Estimates, from a fitted model

Table. ML-estimated band gap [electronvolts].
CsSrAg6Te2Br5: 1.77
Eu₀.₉₃Ba₀.₀₇Cd₂As₂: 0.76
Pb₀.₃Sn₀.₇Se₀.₂Te₀.₈: 0.09
Nb₂Ge₀.₁₂Sn₁.₈₈O₇: 2.54
SnAlInO₄: 3.06
As₂.₁P₀.₉C [Pnma, #62]: 1.12
Ba₁.₇Pt₀.₃InSbSe₅: 1.48
Ce₃W₀.₁₅Mo₀.₈₅O₇: 1.98
NaCdAsSe₃: 1.99
In₆Te₉P₄Se₆: 1.23
Eu₃TaFe₃BO₁₃: 2.51
Te0.05Ir0.67S1.95: 1.48
Zn₀.₉₃Cd₀.₀₇Se: 2.56
La₃AsBr₂O₅: 4.12
YO₁.₃₅₈S₀.₀₄₂H₀.₂: 4.76
Cs₀.₈₅Rb₀.₁₅CdSb: 0.48